Learned estimates of DFT results for known or invented materials (not simulated directly).

| Crystal | Space group | Theory | Predicted E_gap [eV] |
|---|---|---|---|
| rhombohedral AlScF6 | R-3 | ML-GW (G0W0@r2SCAN) | 11.26 |
| monoclinic Zn3In2Ga4SnGe2N12 | C2/m | ML-DD-RSH-CAM with spin-orbit coupling | 2.30 |
| monoclinic Li5Ca12Au4N7Cl4 | P2_1/c | ML-HSE06 | 0.98 |
| monoclinic Li8TlMg2InS12 | P2 | ML-G0W0 with spin-orbit coupling | 2.25 |
| rhombohedral Na4Y3US8 | R-3m | ML-HSE06 | 0.97 |
| Si15H9F3O2 | P21 | ML-HSE06 | 2.38 |
| tetragonal K2MgCdAs2 | P-4m2 | ML-HSE06 | 1.26 |
| Np2OCl8 | Immm | ML-HSE06 | 2.43 |
| orthorhombic Cs2TeO4 | Pnma | ML-HSE06+D3 | 5.05 |
| monoclinic NaInGeS4 | P2_1/c | ML-HSE06 | 3.23 |
| Cs4K3AlAs2Te2 | C2 | ML-HSE06 | 1.77 |
| orthorhombic InCuNiPt | Pmna | ML-HSE06 | 0.00 |
| trigonal AgInMo2O8 | P-3m1 | ML-HSE06 | 4.70 |
| Sc2P3N7 | P-421m | ML-DD-r2SCANH with spin-orbit coupling | 4.46 |
| rhombohedral GaSbSe3 | R3m | ML-DD-r2SCANH with spin-orbit coupling | 0.78 |
| C12H21N2NaS | P-1 | ML-HSE06 | 4.02 |
| orthorhombic Gd2SnS5 | Pca2_1 | ML-G0W0 with spin-orbit coupling | 1.35 |
| monoclinic Li6Ge2O7 | P2_1/c | ML-GW (G0W0@r2SCAN) | 7.19 |
| tetragonal InPO4 | I4_1 | an ML model of an optimally tuned hybrid with spin-orbit coupling | 6.26 |
| orthorhombic Ba12Pt3Au2N2O2 | Cmmm | ML-HSE06 | 0.00 |
| rhombohedral GdBiTe3 | R3m | ML-HSE06 | 1.39 |
| triclinic Cs6LiGa2S3I6 | P-1 | ML-HSE06 | 2.95 |
| rhombohedral Al2Zn3C4N8 | R3 | ML-evGW0 | 5.08 |
| triclinic N36H30Br2ScAu2P2 | P1 | ML-HSE06 | 1.54 |